Values estimated by a neural network for materials that may not exist (not simulated directly)

Formula  Symmetry  Case  Theory  Remark  Result
Ca2PbZrO6  P-1  -  ML-r²SCAN  -  estimated energy band gap 2.60 eV
ordered Ga0.875Al0.125Sb  #216  Mg on the Al site, at the chemical potential limit most favorable to the defect  ML-r2SCAN+rVV10 with HSE06 band edges  further charges may be stable  energy of defect formation with the Fermi level at the gap centre 0.32 eV